In0.1875Al0.6875Ga0.125As0.3125P0.6875/Al0.625Ga0.375As on GaAs0.875Sb0.125(001); ML-HSE06 + SOC (remark: this method failed a lab check); electron barrier from the first layer into the second 0.30 eV
magnesium disulfate (space group P$\bar{1}$); ML-r2SCAN; electronic permittivity 2.21